Crystal  Method  Remark  Result
amorphous Ga56Zn44 oxide  ML-r²SCAN+rVV10  a learned potential made the glass  formation energy relative to the pure elements -1.83 eV/atom
amorphous Ta0.65Sc0.22Ti0.13O2.21  ML-r2SCAN  a learned potential made the glass  static relative permittivity 19.9